Approximate values from a learned model for materials that may not exist (not simulated directly):

Calculations on Zn(0001) on top of ZnO(11−20) (wurtzite type) with ML-r²SCAN+rVV10 (remark: this method failed a lab check) yield a work of separation of 1.0 J/m².
With ML-r²SCAN+rVV10, we obtain for Ta(110) on top of Sc2Si2O7(110) (thortveitite type) (remark: this method failed a lab check) a work of separation of 1.6 J/m².